## tetragonal Rb2HgO2(110) deposited on monoclinic As2Te3(201)
ML-r²SCAN+rVV10 results
remark: this method failed a lab check
work of separation: 0.27 J/m²

## orthorhombic Ru5Si3(010) deposited on Pu2C3-type Y2C3(100)
ML-r²SCAN+rVV10 results
remark: this method failed a lab check
work of separation: 2.91 J/m²

## tetragonal CuMnAs(001) deposited on tetragonal Nb3Si2(110)
ML-r²SCAN+rVV10 results
remark: this method failed a lab check
work of separation: 4.02 J/m²

## P-3m1 Ni2In3(10-10) on Fm-3m Cu(100), fit 4
ML-r²SCAN+rVV10 results
remark: this method failed a lab check
work of separation: 2.61 J/m²

## antifluorite K2Te(110) deposited on chalcopyrite-type CuPN2(101)
ML-r²SCAN+rVV10 results
remark: this method failed a lab check
work of separation: 1.24 J/m²

## fcc Au(111) deposited on rhombohedral RbHoO2(0001)
ML-r²SCAN+rVV10 results
remark: this method failed a lab check
work of separation: 0.54 J/m²

## cubic YN(100) deposited on CeTe2(001) (P42/nmc)
ML-r²SCAN+rVV10 results
remark: this method failed a lab check
work of separation: 0.59 J/m²

## cubic TiN(100) deposited on cubic Pr2O3(100)
ML-r²SCAN+rVV10 results
remark: this method failed a lab check
work of separation: 0.97 J/m²

## P42/nmc ZrO2(100) on P-43m Cu3TaS4(110)
ML-r²SCAN+rVV10 results
remark: this method failed a lab check
work of separation: 1.03 J/m²

## Im-3m Ta(110) on P63mc MoN(10-10)
ML-r²SCAN+rVV10 results
remark: this method failed a lab check
work of separation: 4.86 J/m²

## hexagonal PtSn(10-10) deposited on hexagonal Ru(0001)
ML-r²SCAN+rVV10 results
remark: this method failed a lab check
work of separation: 2.86 J/m²

## NaCl-type NdTe(100) deposited on cubic Y2O3(110)
ML-r²SCAN+rVV10 results
remark: this method failed a lab check
work of separation: 0.85 J/m²

## tetragonal Cu2HgGeS4(001) deposited on cubic SrTiO3(100)
ML-r²SCAN+rVV10 results
remark: this method failed a lab check
work of separation: 0.81 J/m²

## P6/mmm YSi2(10-10) on I4/mmm Ca4Sb2O(001)
ML-r²SCAN+rVV10 results
remark: this method failed a lab check
work of separation: 0.78 J/m²

## I41/amd Sn(101) on R-3m MgAl2Se4(0001)
ML-r²SCAN+rVV10 results
remark: this method failed a lab check
work of separation: 0.29 J/m²

## tetragonal Ti2N(111) deposited on ferroelectric orthorhombic HfO2(100), lattice match 2
ML-r²SCAN+rVV10 results
remark: this method failed a lab check
work of separation: 2.92 J/m²

## rhombohedral MgB9N(0001) deposited on cubic V3Sn(110)
ML-r²SCAN+rVV10 results
remark: this method failed a lab check
work of separation: 5.16 J/m²

## I4/mcm TiSb2(110) on Cmmm BiTi8O7(010)
ML-r²SCAN+rVV10 results
remark: this method failed a lab check
work of separation: 1.56 J/m²

## chalcopyrite CaGeN2(001) deposited on fluorite ThO2(111)
ML-r²SCAN+rVV10 results
remark: this method failed a lab check
work of separation: 1.48 J/m²

## P63mc AlN(11-20) on Fm-3m Rb2S(110)
ML-r²SCAN+rVV10 results
remark: this method failed a lab check
work of separation: 0.73 J/m²

## rhombohedral Bi2Se3(0001) deposited on trigonal Mg3Nb6O11(11-20)
ML-r²SCAN+rVV10 results
remark: this method failed a lab check
work of separation: 1.19 J/m²

## Pm-3n V3Si(100) on P4/nmm ThOSe(001)
ML-r²SCAN+rVV10 results
remark: this method failed a lab check
work of separation: 1.68 J/m²

## tetragonal Sn(100) deposited on orthorhombic Sr2Nb2O7(010)
ML-r²SCAN+rVV10 results
remark: this method failed a lab check
work of separation: 0.44 J/m²

## Cmcm HfSi2(010) on Cmc21 Ag5SbS4(010)
ML-r²SCAN+rVV10 results
remark: this method failed a lab check
work of separation: 2.08 J/m²

## orthorhombic Si2CN4(100) deposited on tetragonal Ag2BaGeS4(001)
ML-r²SCAN+rVV10 results
remark: this method failed a lab check
work of separation: 0.73 J/m²

## triclinic In4Sn3O12(100) deposited on α-ThSiO4(110)
ML-r²SCAN+rVV10 results
remark: this method failed a lab check
work of separation: 1.36 J/m²

## β-WP2(111) deposited on monoclinic As2Te3(001)
ML-r²SCAN+rVV10 results
remark: this method failed a lab check
work of separation: 1.13 J/m²

## trigonal Ta2C(01-11) deposited on tetragonal Ba2SnO4(001)
ML-r²SCAN+rVV10 results
remark: this method failed a lab check
work of separation: 1.17 J/m²

## tetragonal ZrS(001) deposited on orthorhombic BaCl2(001)
ML-r²SCAN+rVV10 results
remark: this method failed a lab check
work of separation: 0.42 J/m²

## body-centered tetragonal In(101) deposited on cubic MgAl2O4(111)
ML-r²SCAN+rVV10 results
remark: this method failed a lab check
work of separation: 1.86 J/m²

## tetragonal CuAl2(110) deposited on orthorhombic RuB2(100)
ML-r²SCAN+rVV10 results
remark: this method failed a lab check
work of separation: 3.16 J/m²

## orthorhombic ScAlN2(100) [wurtzite (11-20)] deposited on trigonal MgCl2(0001)
ML-r²SCAN+rVV10 results
remark: this method failed a lab check
work of separation: 0.31 J/m²